Estimates, from a fitted model

# ML-estimated band gap [electron volts]; ML-estimated coefficient of thermal conductivity [W/(m K)]; ML-estimated melting point [K]; ML-estimated volume per atom [Å³ per atom]
I4/m Sr1.97Ca0.03NiWO6 3.17 2.97 2206 12.2
CsB$_3$P$_2$S$_{10}$ 3.46 1.72 786 23
La$_3$CuGaS$_7$ 2.46 1.13 1567 23
Tl2AgBr2I 2.45 0.194 607 31
Bi$_4$MgSe$_7$ 0.51 0.79 1066 27
Ge0.01Si0.99O2 8.63 5.7 1492 12.9
Hg4GeTe6 0.41 0.58 811 32
Na$_6$CdS$_4$ 2.90 2.53 1241 23